Machine-learning estimates, not calculations

ML-DFT-r2SCAN run on diamond-cubic Si, V_{Si}-mediated Br_{Si} diffusion, q=-1 finished: migration barrier = 1.68 eV
ML-predicted DFT-HSE06 run on zinc-blende GaAs in F-43m, Mn on Ga's site next to interstitial O (remark: shallow levels aren't counted) finished: transition level above valence band (+1/0) = 0 eV
ML-predicted DFT-HSE06 run on α-quartz SiO2 in P3221, interstitial Cu next to interstitial Fe finished: binding energy (positive if they attract) (Cu_i(+1) + Fe_i(0) → Cu_i–Fe_i(+1)) = 0.5 eV
ML-predicted DFT-HSE06 run on 4H-SiC, interstitial Na atom next to P replacing C finished: binding energy (positive if they attract) (P_C(+1) + Na_i(+1) → P_C–Na_i(+2)) = -0.33 eV
estimated DFT-r2SCAN run on garnet Y3Al5O12, W interstitial migration, q=+6 finished: migration barrier = 1.99 eV
ML-predicted DFT-HSE06 run on monoclinic HfO2 in P21/c, No. 14, Ta replacing Hf next to K replacing Hf finished: binding energy (positive if they attract) (K_Hf(-3) + Ta_Hf(+1) → K_Hf–Ta_Hf(-2)) = 0.94 eV
ML-DFT-r2SCAN run on wurtzite GaN, Ru interstitial migration, q=+1 finished: migration barrier = 1.25 eV
ML-predicted DFT-HSE06 run on cubic BN, Sr replacing B next to Ag replacing B (remark: shallow levels aren't counted) finished: transition level above valence band (0/-1) = 1.84 eV
ML-DFT-HSE06 run on monoclinic ZrO2 in P21/c, C on O's site next to interstitial N finished: binding energy (positive if they attract) (between neutral defects) = 3.23 eV
surrogate DFT-HSE06 run on zincblende InP, interstitial Mn atom next to Ga replacing In finished: binding energy (positive if they attract) (between neutral defects) = 0.13 eV
ML-DFT-HSE06 run on anatase TiO2 in I41/amd, Si on O's site next to Sr on Ti's site finished: binding energy (positive if they attract) (Si_O(+2) + Sr_Ti(-2) → Si_O–Sr_Ti(0)) = 0.99 eV
surrogate DFT-HSE06 run on wurtzite ZnO in P63mc, Se on O's site next to interstitial O finished: binding energy (positive if they attract) (between neutral defects) = -0.01 eV
surrogate DFT-HSE06 run on bixbyite In2O3, native O interstitial next to an interstitial Fe atom finished: binding energy (positive if they attract) (Fe_i(+1) + O_i(0) → Fe_i–O_i(+1)) = 1.11 eV
estimated DFT-HSE06 run on zincblende CdTe in F-43m, No. 216, Fe replacing Cd next to Fe replacing Cd finished: binding energy (positive if they attract) (Fermi level at the valence band's top) = 0.05 eV
ML-DFT-HSE06 run on HfZrO4 in Pc, No. 7, Si replacing O next to I replacing O, alloy in an ordered configuration finished: binding energy (positive if they attract) (I_O(+1) + Si_O(+2) → I_O–Si_O(+3)) = 0.78 eV
ML-predicted DFT-HSE06 run on cubic diamond (C), interstitial Li atom next to a substitutional N dopant finished: binding energy (positive if they attract) (N_C(0) + Li_i(+1) → N_C–Li_i(+1)) = 1.38 eV
ML-predicted DFT-HSE06 run on α-quartz GeO2 in P3121, No. 152, interstitial Na atom next to F replacing O (remark: shallow levels aren't counted) finished: transition level above valence band (+2/0) = 3.24 eV
surrogate DFT-HSE06 run on θ-Al2O3 in C2/m, No. 12, Ga replacing Al next to Cd replacing Al finished: binding energy (positive if they attract) (Fermi level at the valence band's top) = 0.01 eV
ML-predicted DFT-r2SCAN run on ZnS in F-43m, Sn migration by the vacancy mechanism, zinc-blende, on Zn's site, paired with a vacancy of Zn, charge 0 finished: migration barrier = 1.64 eV
surrogate DFT-HSE06 run on beta-Ga2O3 in C2/m, No. 12, Sr replacing Ga next to Be replacing Ga finished: binding energy (positive if they attract) (Be_Ga(0) + Sr_Ga(+1) → Be_Ga–Sr_Ga(+1)) = 1.4 eV
estimated DFT-HSE06 run on cuprite Cu2O, F replacing O next to As replacing O (remark: shallow levels aren't counted) finished: transition level above valence band (-1/-2) = 1.36 eV
ML-estimated DFT-HSE06 run on hexagonal La2O3 in P-3m1, S on O's site next to a vacancy of La finished: binding energy (positive if they attract) (between neutral defects) = 4.33 eV
ML-predicted DFT-HSE06 run on 2H-AlN, interstitial Na atom next to the N vacancy (remark: shallow levels aren't counted) finished: transition level above valence band (-1/-2) = 5.52 eV
ML-estimated DFT-HSE06 run on cubic GaSb, W replacing Ga next to Te replacing Sb finished: binding energy (positive if they attract) (Fermi level at the valence band's top) = -0.05 eV